Surrogate-model predictions

* Pm-3m ThRh3 (111) on I4_1/amd Sn (101): ML-r²SCAN+rVV10 W_sep 3.13 J m⁻²